This document contains no calculations or measurements, only machine-learned estimates of what each named method would give. Some random noise has been added.

Note that the estimated HSE06 hybrid DFT stepwise interstitial binding energy for the molybdenum interstitial held at a vacant site bordered by three Te in substitutional positions in diamond cubic elemental silicon (Fd$\bar{3}$m, no. 227) (remark: all defects neutral) is about 1.1 eV.
If you need the total binding energy for the vacancy-centred CZn3V cluster in diamond-cubic Ge (Fd-3m) (remark: all defects neutral), estimated HSE06 hybrid DFT gives 2.6 eV.
In the case of the Mo(110)/Hf-terminated SrHfO3(101) interface with an amount of carbon equivalent to 0.89 ML (remark: not checked against measurements), the work of adhesion (energy per area to part the interface into relaxed surfaces, leaving the impurity where the energy is lower) from estimated r2SCAN meta-GGA is 0.2 J m⁻².
Q: What is the estimated r2SCAN meta-GGA segregation energy (best interface site versus semiconductor bulk, negative values favour pile-up) for zinc at an interstitial site at the plane of contact between a-Si0.9Ge0.1O2 and Si(100) (remark: an idealized interface; a learned potential made the glass)? A: -3.42 eV.
For tellurium at a site normally held by Si at the NiGa/Si(100) interface (remark: an idealized interface), the segregation energy (best interface site versus semiconductor bulk, negative values favour pile-up) at the estimated r2SCAN meta-GGA level of theory is -1.7 eV.
For reference, the estimated r2SCAN+rVV10 work of separation (relaxed separated slabs minus the joined interface, per unit area, with the impurity on its preferred side) for In(101) on YAlO3(100) with a sheet density of 5.3e14 carbon atoms per cm² between them (remark: this method failed a lab check: a work of adhesion's change between two substrates) is about 0.52 J m⁻².
Applied to one fluorine atom in an interstitial position at the Cr3Ga/Si(111) interface (remark: an idealized interface), estimated r2SCAN meta-GGA gives the solute segregation energy (energy with the dopant at its preferred interface site less that with it in the semiconductor) as -0.1 eV.
This section concerns a H interstitial paired with Be-site As in wurtzite beryllium oxide (P63mc), whose pair binding energy (neutral pair from neutral constituents, > 0 is attractive) in estimated HSE06 hybrid DFT is 1.3 eV.
With exchange and correlation described by estimated HSE06 hybrid DFT, the binding energy (positive if they attract) (between neutral defects) for a Te monovacancy adjacent to Cd-site Re in zinc-blende CdTe (F-43m) is 0.1 eV.
Evaluating the binding energy (neutral defects, isolated defects minus complex) for a C interstitial paired with a Ta interstitial in ferroelectric orthorhombic HfO2 with estimated HSE06 hybrid DFT gives 3.46 eV.
Note that the estimated r2SCAN meta-GGA dopant segregation energy (best interface site relative to the semiconductor interior, negative if the interface is preferred) for the S_i defect sitting between the CoSi (FeSi type) film and the Ge(100) surface (remark: an idealized interface) is -2.4 eV.
Method: estimated r2SCAN+rVV10; property: impurity-modified work of separation; structure: an interface holding a sheet density of 7.7e14 hydrogen atoms per cm² between Ni(111) and α-silicon nitride-structured Si3N4(0001) (remark: this method failed its lab check); value: 1.7 J m⁻².
The predicted interface segregation energy (lowest-energy interface site minus semiconductor bulk site) for an extra vanadium atom between lattice sites in the interfacial region of TiAl/Si(111) (remark: an idealized interface), using estimated r2SCAN meta-GGA, is -2.4 eV.
For reference, the estimated r2SCAN meta-GGA relaxed work of separation for a film of Ru(0001) on MgGa2O4(001) with fluorine impurities at 1.1e15 cm⁻² at the interface (remark: not checked against measurements) is 0.4 J m⁻².
For reference, the estimated HSE06 hybrid DFT trap binding energy (last interstitial only, all species neutral, positive if trapped) for the zirconium interstitial held at the Se3V cluster in diamond cubic Si (Fd-3m) is about 2.02 eV.
According to estimated r2SCAN meta-GGA, the bulk-to-interface segregation energy for boron occupying one Ge site at the Ge(111) face beneath a layer of PdSi (remark: an idealized interface) equals -0.5 eV.
Note on a C_i-Bi_Si pair in zinc-blende SiGe (ordered alloy): pair binding energy for neutral defects (positive = bound) with estimated HSE06 hybrid DFT is 1.1 eV.
